Sr$_3$Te$_2$S (Immm), (001) face, from the bulk band edges by ML-hybrid DFT (HSE06) → ionization potential (IP) 4.76 eV
SnMnMoO$_6$ (P312), (11-22) face, from the bulk band edges by ML-r2SCAN+U → ionization potential (IP) 6.65 eV
MnFeSn$_2$Ge$_2$F$_{12}$ (P-1), (001) face, from the bulk band edges by ML-r2SCAN+U → ionization potential (IP) 5.45 eV
Sr$_4$P$_2$O (I4/mmm), (101) face, from the bulk band edges by ML-hybrid DFT (HSE06) → ionization potential (IP) 2.63 eV